Properties predicted by machine learning (not simulated directly):

formula & symmetry & case & theory & remark & result \\
\hline
BiTe₂ & Immm & - & ML-r²SCAN+rVV10 & - & vt 1.34 km/s \\
amorphous Si₃₉As₁₆Te₂₀Se₂₅ (at.%) & - & - & ML-r²SCAN+rVV10 & a learned potential made the glass & average CN 2.9 \\
Ca2Ni3Al & Cm & - & ML-r2SCAN & - & stiffness matrix element C44 36.4 GPa \\
SrSnN₂ & I4̄2d & - & ML-r2SCAN & - & refraction index 2.44 \\
Rb₄ZnNiHgP₄S₁₄ & P2/m & - & ML-r²SCAN+rVV10 & - & cohesive energy per atom 3.49 eV atom⁻¹ \\
L12 CuPd₃ & - & - & ML-r2SCAN & - & largest sphere-integrated spin magnetisation 0.29 μ_B \\
triclinic HfZrO₄(110) [baddeleyite (110)]/BeO(101̄0) heterojunction & - & - & ML-r²SCAN+rVV10 with HSE06 band edges & - & conduction band offset ΔEc (positive if lower in BeO) -3.59 eV \\
simmonsite (Na₂LiAlF₆) & - & - & ML-r2SCAN & - & theoretical density 3.10 g/cc \\
Na7LiY2In2Ag10 & I4mm & - & ML-r2SCAN & - & stiffness matrix element C33 51 GPa \\
Ag₁₂ZnPt₆ & R3̄ & - & ML-r2SCAN & - & interband imaginary permittivity ε″ at 0.5 eV 88 \\
BaAgScS₃ & P1̄ & at T = 300 K & ML-r²SCAN+rVV10 & - & percentage of the inverse lifetime of heat-carrying phonons due to four-phonon collisions 15.0 \\
Hf4Zr2Sc3Zn9 & P4/mmm & - & ML-r2SCAN & - & stiffness matrix element C44 80.0 GPa \\
Sc₂Ni₃Si & Pc & - & ML-r2SCAN & - & 650 nm reflectance 57.7 % \\
Bi₂OS₂ & P4/nmm & at T = 300 K & ML-r2SCAN & - & volumetric heat capacity at constant volume 1.75 MJ/(m³ K) \\
LaAgTeSe(101̄4) surface & R3̄m & from the bulk band edges & ML-r²SCAN+rVV10 & - & electron affinity χ 3.20 eV \\
NiCuSi2 & Pmmm & - & ML-r2SCAN & - & maximum Drude plasma frequency 6.94 eV \\